Estimated by a model fitted to DFT

ML-estimated HSE06 gives an extra, interstitial F atom beside La in place of one Hf atom in monoclinic HfO2 (remark: shallow levels aren't counted) a 0/-2 thermodynamic level (from VBM) of 1.69 eV. ML-predicted HSE06 predicts that a complex of a Mo_C substitution and phosphorus in place of one silicon atom in 3C-SiC (space group F-43m) (remark: shallow levels aren't counted) has a +3/+2 thermodynamic level below the CBM of 1.64 eV.